Surrogate-model predictions

[estimated HSE] wurtzite gallium(III) nitride, vacancy-In pair (V_Ga–In_Ga) (remark: shallow levels aren't counted): (+/0) level relative to the valence band maximum = 0.69 eV
[surrogate HSE] monoclinic ordered Hf0.5Zr0.5O2 [Pc, no. 7], Sb-Ga pair (Sb_Hf–Ga_Hf), ordered arrangement of the alloy atoms (remark: shallow levels aren't counted): (0/2−) level relative to the valence band maximum = 4.05 eV
[surrogate HSE] corundum (aluminum oxide), C-vacancy pair (C_i–V_Al) (remark: shallow levels aren't counted): (2−/3−) level relative to the valence band maximum = 5.77 eV
[estimated HSE] C [Fd-3m], Li on C's site next to interstitial F (remark: shallow levels aren't counted): (0/−) level relative to the valence band maximum = 1.81 eV